ML estimates for materials that may not exist (not calculations).

Task: estimate the ML-HSE06 result for orthorhombic SnSiAs (Cmc2_1, orthorhombic).
Answer: predicted band-gap energy 0.31 eV

Task: estimate the ML-r2SCAN result for triclinic Cu10MgSe2(PSe4)6 (P-1, triclinic).
Answer: valence-band hole effective mass 3.06 m_e

Q: What does ML-r2SCAN give for monoclinic MnSrPdSi (C2, monoclinic)?
A: The elastic shear modulus is 30.5 GPa.

Q: What does ML-r²SCAN+rVV10 with HSE06 band edges give for the orthorhombic W2C(101)/hexagonal CuI(10-10) interface (remark: this method failed a lab check)?
A: The n-SBH is 1.67 eV.

Q: What does ML-r²SCAN+rVV10 give for rhombohedral CsRb2Ag3P2 (R-3m, rhombohedral)?
A: The me* is 0.34 m_e.

Q: What does ML-HSE06 give for orthorhombic FrBaF6 (Immm, orthorhombic)?
A: The predicted band-gap energy is 2.89 eV.

Q: What does ML-r2SCAN give for tetragonal Ba3Lu4Sc2Al2O19 (P4_2/mnm, tetragonal)?
A: The E_f is -3.06 eV/atom.

Q: What does ML-r²SCAN+rVV10 give for Sb(0001) bonded to paratellurite-type TeO2(101) (remark: this method failed a lab check)?
A: The W_sep is 0.26 J m⁻².

Q: What does ML-r2SCAN give for Hf22Zr19B59 glass (at.%) (remark: a learned potential made the glass)?
A: The mass density (ρ) is 8.41 g/cc.

Task: estimate the ML-r2SCAN result for a Co3V gate electrode on a-ZrO2 (remark: a learned potential made the glass).
Answer: unrelaxed interfacial separation energy per unit area 2.64 J m⁻²

Q: What does ML-RPBE give for the tetragonal CeIn2Bi(111) surface (P4/mmm, tetragonal)?
A: The RPBE adsorption energy of N is 0.01 eV.

Q: What does ML-HSEsol give for monoclinic Li5AgPb3Br12 (P2/m, monoclinic)?
A: The E_f is -1.27 eV/atom.